{"compound": "MnPt₂IrO₈ (manganese platinum iridium oxide)", "space_group": "Cmmm", "method": "ML-r²SCAN+U", "reflection dip wavelength λ_dip [nm]": 579}